Estimates, from a fitted model

Each compound, then its ML-estimated thermal conductivity κ [W m⁻¹ K⁻¹]
ErAg7Ge3S11, 0.28
SmIG (Sm₃Fe₅O₁₂), 5.1
RbHf2O3, 7.9
Pb₀.₄₁Sn₀.₅₉S, 0.53
BaTi(PO4)2, 2.7
barium tetrathiophosphate, 1.3
KB(WO₄)₂, 2.4
KRb₃B₃H₁₃, 1.6